Machine-learning estimates, not calculations

With ML-r2SCAN+rVV10, we obtain for ScB2(0001)/ScS(100) a work of separation of 3.26 J/m².
With ML-r2SCAN+rVV10, we obtain for Fd-3m Si(111) on Fd-3m Ag2MoO4(111) a work of separation of 1.85 J/m².
Calculations on Sb2Se3(100)/Cu2S(100) with ML-r2SCAN+rVV10 yield a work of separation of 0.5 J/m².
With ML-r2SCAN+rVV10, we obtain for c-BN(110)/AgGaTe2(110) a work of separation of 0.29 J/m².
Calculations on Pm-3m TiRu(110) on P4/nmm Ba2OTe(001) with ML-r2SCAN+rVV10 (remark: this method failed a lab check: work of separation) yield a work of separation of 1 J/m².
With ML-r2SCAN+rVV10, we obtain for VIr3(111)/In6WO12(0001) (remark: this method failed a lab check: work of separation) a work of separation of 1.73 J/m².
Calculations on Zr3Si(110)/LaCuO3(10-14) with ML-r2SCAN+rVV10 yield a work of separation of 6.72 J/m².
With ML-r2SCAN+rVV10, we obtain for PtGe(001)/TaMoN(001) a work of separation of 1.63 J/m².
Calculations on RuO2(110)/Mo2N(001) with ML-r2SCAN+rVV10 yield a work of separation of 3.07 J/m².
Calculations on Ti2AlC(0001)/PdSi(011) with ML-r2SCAN+rVV10 yield a work of separation of 3.95 J/m².
Calculations on TiB2(10-12)/CoPt(001) with ML-r2SCAN+rVV10 yield a work of separation of 4.59 J/m².
Calculations on Zr(0001)/BaSiO3(001) with ML-r2SCAN+rVV10 (remark: this method failed a lab check: work of separation) yield a work of separation of 1.31 J/m².
Calculations on Ca(111) on a Li3PO4(010) substrate with ML-r2SCAN+rVV10 (remark: this method failed a lab check: a work of adhesion's change between two substrates) yield a work of separation of 0.59 J/m².
With ML-r2SCAN+rVV10, we obtain for P-62m Pd2Si(10-10) on P63/mmc Be(10-11) a work of separation of 3.27 J/m².
Calculations on Pb(111) on a HfN(001) substrate with ML-r2SCAN+rVV10 (remark: this method has passed no lab check, and failed one on pairs that react) yield a work of separation of 1.47 J/m².
Calculations on V3Sn(110)/NbPd3(101) with ML-r2SCAN+rVV10 yield a work of separation of 5.3 J/m².
With ML-r2SCAN+rVV10, we obtain for ScAs(100)/AlP(100) (remark: this method failed a lab check: work of separation) a work of separation of 1.52 J/m².
With ML-r2SCAN+rVV10, we obtain for Co2B(101)/Mo3B2(100) a work of separation of 4.56 J/m².
Calculations on P-31c Ti3O(0001) on P63/mmc NiAs(10-10) with ML-r2SCAN+rVV10 yield a work of separation of 3.8 J/m².
With ML-r2SCAN+rVV10, we obtain for K(110)/PtSn(10-10) a work of separation of 1.2 J/m².
With ML-r2SCAN+rVV10, we obtain for cubic TaN(100)/TiSi2(021) (Cmcm) a work of separation of 2.18 J/m².
With ML-r2SCAN+rVV10, we obtain for CaWO4(112)/Xe(111) a work of separation of 0.17 J/m².
Calculations on Pbcn Mo2C(010) on P-6m2 ZrTe(10-11) with ML-r2SCAN+rVV10 yield a work of separation of 3.67 J/m².
With ML-r2SCAN+rVV10, we obtain for Pt(111) on a CoSi2(110) substrate (remark: this method has passed no lab check, and failed one on pairs that react) a work of separation of 4.44 J/m².
With ML-r2SCAN+rVV10, we obtain for Fe(110) on a TiN(110) substrate (remark: this method has passed no lab check, and failed one on pairs that react) a work of separation of 3.59 J/m².
Calculations on BaSnO3(100)/PbS(110) with ML-r2SCAN+rVV10 yield a work of separation of 1.12 J/m².
Calculations on Hf2Te(001)/Cs2HgO2(110) with ML-r2SCAN+rVV10 (remark: this method failed a lab check: work of separation) yield a work of separation of 0.99 J/m².
With ML-r2SCAN+rVV10, we obtain for In(101) on a BeAl2O4(101) substrate (remark: this method failed a lab check: a work of adhesion's change between two substrates) a work of separation of 0.71 J/m².
Calculations on Rh(001) on a LaGaO3(010) substrate with ML-r2SCAN+rVV10 (remark: this method failed a lab check: a work of adhesion's change between two substrates) yield a work of separation of 2.4 J/m².
Calculations on I-42d CuInSe2(101) on P63/mmc SrIn2P2(0001) with ML-r2SCAN+rVV10 yield a work of separation of 1.29 J/m².
Calculations on P6/mmm NbB2(10-11) on Pm-3m Ni3Ge(110) with ML-r2SCAN+rVV10 yield a work of separation of 4.34 J/m².
With ML-r2SCAN+rVV10, we obtain for Sc(0001) on a KBr(110) substrate (remark: this method failed a lab check: a work of adhesion's change between two substrates) a work of separation of 0.64 J/m².